rhombohedral Hf3Li5N8 in #166, Hf/Li site exchange, charge: 0 by ML-r²SCAN -> site-exchange energy for two neighboring atoms 0.98 eV
trigonal CaCrF6Li in #163, T/K = 300 by ML-r2SCAN+U -> isotopically pure κ_ph 4.1 W/(m K)
TiN(001)/trigonal boria-structured B2O3(01−11) by ML-r2SCAN+rVV10 with HSE06 band edges -> E_c − E_F at the interface 1.88 eV
monoclinic Al14Ge5S2Se18(001) in #5, from the bulk band edges by ML-r²SCAN -> VBM depth below vacuum 5.51 eV
orthorhombic C3Hf2O12Zr in #62 by ML-HSE06 -> predicted VBM–CBM gap 5.67 eV
rhombohedral Al2InO6Y in #146 by ML-HSE06 -> predicted VBM–CBM gap 5.41 eV
spinel CdLu2S4 by ML-r2SCAN and HSE06 -> static dielectric constant κ 12.3
orthorhombic In9Sr3Ti2(010) in #71 by ML-r²SCAN -> surface energy 0.74 J m-2